Surrogate-model predictions for materials that may not exist (not simulated directly):

a-Sc2O3-SiO2 (molar ratio 51.5:48.5) was studied in ML-r2SCAN (remark: a learned potential made the glass), where its formation energy per atom equals -3.40 eV atom⁻¹.
amorphous As26Ge7Te61Se6 was studied in ML-r²SCAN+D3 (remark: a learned potential made the glass), where its formation energy per atom equals 0.09 eV atom⁻¹.
Within ML-r2SCAN, amorphous Si80Mg20 oxynitride with 9% N (remark: a learned potential made the glass) is found to have a formation energy per atom of -2.71 eV atom⁻¹.
Within ML-r2SCAN, a-Ta2O5-SiO2-Al2O3-SrO (molar ratio 30.2:43.2:13.7:12.9) (remark: a learned potential made the glass) is found to have a formation energy per atom of -3.03 eV atom⁻¹.
a-SiO2-La2O3-TiO2 (molar ratio 72:14.3:13.7) was studied in ML-r2SCAN (remark: a learned potential made the glass), where its formation energy per atom equals -3.15 eV atom⁻¹.
a-Te46Sb41Ge13 was studied in ML-r²SCAN+D3 (remark: a learned potential made the glass), where its formation energy per atom equals 0.04 eV atom⁻¹.
Within ML-r²SCAN+D3, amorphous Ga27Te73 (remark: a learned potential made the glass) is found to have a formation energy per atom of -0.14 eV atom⁻¹.
amorphous As12Ge25S63 was studied in ML-r²SCAN+D3 (remark: a learned potential made the glass), where its formation energy per atom equals -0.22 eV atom⁻¹.
Within ML-r2SCAN, a-SiO2-Al2O3-La2O3 (molar ratio 59.2:24.6:16.2) (remark: a learned potential made the glass) is found to have a formation energy per atom of -3.20 eV atom⁻¹.
Within ML-r²SCAN+D3, a-Si58S31Te11 (remark: a learned potential made the glass) is found to have a formation energy per atom of -0.26 eV atom⁻¹.
amorphous Sb11Ge8Sn9S72 was studied in ML-r²SCAN+D3 (remark: a learned potential made the glass), where its formation energy per atom equals -0.18 eV atom⁻¹.
Within ML-r²SCAN+D3, a-Ge40Te25Se24Si11 (remark: a learned potential made the glass) is found to have a formation energy per atom of -0.03 eV atom⁻¹.
amorphous Al48Ge29Ti12Y11 oxide was studied in ML-r2SCAN (remark: a learned potential made the glass), where its formation energy per atom equals -2.89 eV atom⁻¹.
Within ML-r²SCAN+D3, a-S36As28Se19Ga10Ge7 (remark: a learned potential made the glass) is found to have a formation energy per atom of -0.22 eV atom⁻¹.
a-SiO2-Y2O3-Al2O3 (molar ratio 74.2:15.7:10.1) was studied in ML-r2SCAN (remark: a learned potential made the glass), where its formation energy per atom equals -3.17 eV atom⁻¹.
Within ML-r²SCAN+D3, a-Se65Ge35 (remark: a learned potential made the glass) is found to have a formation energy per atom of -0.18 eV atom⁻¹.
a-S63Ge27Te10 was studied in ML-r²SCAN+D3 (remark: a learned potential made the glass), where its formation energy per atom equals -0.19 eV atom⁻¹.
amorphous Al38Mg33Sr22Si7 oxide was studied in ML-r2SCAN (remark: a learned potential made the glass), where its formation energy per atom equals -3.06 eV atom⁻¹.
Within ML-r²SCAN+D3, amorphous As20S6Se74 (remark: a learned potential made the glass) is found to have a formation energy per atom of 0.04 eV atom⁻¹.
Within ML-r²SCAN+D3, a-S28Sb27Te22Si17Ga6 (remark: a learned potential made the glass) is found to have a formation energy per atom of -0.25 eV atom⁻¹.
Within ML-r²SCAN+D3, a-Te48Si39Sb13 (remark: a learned potential made the glass) is found to have a formation energy per atom of 0.04 eV atom⁻¹.
a-Se45Ge39Si16 was studied in ML-r²SCAN+D3 (remark: a learned potential made the glass), where its formation energy per atom equals -0.11 eV atom⁻¹.
a-Si0.92Mg0.08O1.4N0.35 was studied in ML-r2SCAN (remark: a learned potential made the glass), where its formation energy per atom equals -2.46 eV atom⁻¹.
Within ML-r2SCAN, a-Y2O3-Sc2O3-SiO2-Al2O3 (molar ratio 30.3:24.6:36.1:9) (remark: a learned potential made the glass) is found to have a formation energy per atom of -3.47 eV atom⁻¹.
Within ML-r2SCAN, amorphous Si85Ti13Y2 oxide (remark: a learned potential made the glass) is found to have a formation energy per atom of -2.96 eV atom⁻¹.
amorphous La75Sb25 oxynitride with 27% N was studied in ML-r2SCAN (remark: a learned potential made the glass), where its formation energy per atom equals -2.48 eV atom⁻¹.
a-Se32Ge26Te22As20 was studied in ML-r²SCAN+D3 (remark: a learned potential made the glass), where its formation energy per atom equals -0.02 eV atom⁻¹.
amorphous Si77Ca23 oxynitride with 18% N was studied in ML-r2SCAN (remark: a learned potential made the glass), where its formation energy per atom equals -2.65 eV atom⁻¹.
Within ML-r²SCAN+D3, a-S89Si11 (remark: a learned potential made the glass) is found to have a formation energy per atom of -0.17 eV atom⁻¹.
Within ML-r2SCAN, amorphous Si69Mg18Ti13 oxide (remark: a learned potential made the glass) is found to have a formation energy per atom of -2.94 eV atom⁻¹.
Within ML-r²SCAN+D3, a-S35As32Ge17Te10Ga6 (remark: a learned potential made the glass) is found to have a formation energy per atom of -0.12 eV atom⁻¹.
a-GeO2-Al2O3-La2O3 (molar ratio 59.2:28.9:12) was studied in ML-r2SCAN (remark: a learned potential made the glass), where its formation energy per atom equals -2.79 eV atom⁻¹.